Surrogate-model predictions

At the ML-predicted HSE06 hybrid DFT level, a barium dopant on a hafnium site adjacent to interstitial nickel in monoclinic HfO₂ (space group P2₁/c, monoclinic) (remark: shallow levels aren't counted) shows a (+/0) charge transition level above the VBM of 1.53 eV.